Surrogate-model predictions for possibly hypothetical materials

With ML-r2SCAN+U, we obtain for C3H7CoNO7 in P212121, No. 19 (300 K) an isotopically pure lattice thermal conductivity of 1.36 W/(m K).

With ML-r2SCAN+rVV10, we obtain for Mg4Be3Zn8CdSe16 in I-42m, No. 121 (300 K) an isotopically pure lattice thermal conductivity of 8.7 W/(m K).

With ML-DFT (r2SCAN), we obtain for calcium nickel sulfide (Ca25NiS24) in Immm, No. 71 (300 K) an isotopically pure lattice thermal conductivity of 8.7 W/(m K).

With ML-r2SCAN+U+rVV10, we obtain for MoSeCl3 in C2/c (at 300 K) an isotopically pure lattice thermal conductivity of 1.27 W/(m K).

With ML-DFT (r2SCAN), we obtain for Mg2Sb2O2S3 in C2/m, No. 12 (300 K) an isotopically pure lattice thermal conductivity of 2.71 W/(m K).

Calculations on chromium gallium nickel oxide (CrGaNiO4) in C2/m, No. 12 (300 K) with ML-r2SCAN+U yield an isotopically pure lattice thermal conductivity of 32.0 W/(m K).

Calculations on palladium hafnium zirconium sulfide (PdHf5Zr6S24) in P-31m, No. 162 (temperature: 300) with ML-r2SCAN+rVV10 yield a mean lattice thermal conductivity with one isotope of each element at 300 K by the Boltzmann equation in r2SCAN of 3.8 W/(m K).

Calculations on gadolinium magnesium vanadium oxide (Gd2Mg5V2O10) in C2/c, No. 15 (300 K) with ML-r2SCAN+U yield an isotopically pure lattice thermal conductivity of 6.9 W/(m K).

Calculations on Sr6Te5O in C2/m, No. 12 (300 K) with ML-r2SCAN+rVV10 yield an isotopically pure lattice thermal conductivity of 2.20 W/(m K).

Calculations on ordered BaGa0.5Al1.5S4 in I212121, No. 24 (300 K) with ML-DFT (r2SCAN) yield an isotopically pure lattice thermal conductivity of 1.44 W/(m K).

Calculations on barium magnesium aluminum oxide (Ba4Mg8Al18O39) in P-1, No. 2 (300 K) with ML-DFT (r2SCAN) yield an isotopically pure lattice thermal conductivity of 4.6 W/(m K).

With ML-r2SCAN+rVV10, we obtain for CaIn2O4 in Cccm (at 300 K) an isotopically pure lattice thermal conductivity of 4.5 W/(m K).

With ML-DFT (r2SCAN), we obtain for PbCO3 (lead carbonate) in Cmc21, No. 36 (temperature: 300) a mean lattice thermal conductivity with one isotope of each element at 300 K by the Boltzmann equation in r2SCAN of 1.12 W/(m K).

Calculations on Ga11AlO18 in Cm (at 300 K) with ML-r2SCAN+rVV10 yield an isotopically pure lattice thermal conductivity of 12.8 W/(m K).

With ML-r2SCAN+rVV10, we obtain for LaYCdSe4 in Imma a mean lattice thermal conductivity with one isotope of each element at 300 K by the Boltzmann equation in r2SCAN of 2.48 W/(m K).

With ML-r2SCAN+U, we obtain for thallium manganese fluoride (Tl2MnF6) in Fm-3m, No. 225 (300 K) an isotopically pure lattice thermal conductivity of 0.64 W/(m K).

With ML-r2SCAN+rVV10, we obtain for CdAl4As3PSe in R3m, No. 160 (300 K) an isotopically pure lattice thermal conductivity of 16.1 W/(m K).

Calculations on Ga2SiTe in P63, No. 173 (300 K) with ML-DFT (r2SCAN) yield an isotopically pure lattice thermal conductivity of 12.1 W/(m K).

With ML-r2SCAN+rVV10, we obtain for calcium tin sulfide (CaSnS2) in Pmn21, No. 31 a mean lattice thermal conductivity with one isotope of each element at 300 K by the Boltzmann equation in r2SCAN of 2.22 W/(m K).

With ML-DFT (r2SCAN), we obtain for TiCu4Po4 in P-43m, No. 215 (300 K) an isotopically pure lattice thermal conductivity of 3.02 W/(m K).

Calculations on B3Bi2Ga3O12 in Ia-3d (at 300 K) with ML-DFT (r2SCAN) yield an isotopically pure lattice thermal conductivity of 2.19 W/(m K).

Calculations on Ba2LaGa3Te6S in R-3c, No. 167 with ML-r2SCAN+rVV10 yield a mean lattice thermal conductivity with one isotope of each element at 300 K by the Boltzmann equation in r2SCAN of 0.63 W/(m K).

Calculations on AgGa3As2Se2 in P-4m2 (at 300 K) with ML-DFT (r2SCAN) yield an isotopically pure lattice thermal conductivity of 2.37 W/(m K).

Calculations on neodymium niobium vanadium oxide (Nd2NbVO8) in P21/c, No. 14 with ML-DFT (r2SCAN) yield a mean lattice thermal conductivity with one isotope of each element at 300 K by the Boltzmann equation in r2SCAN of 2.30 W/(m K).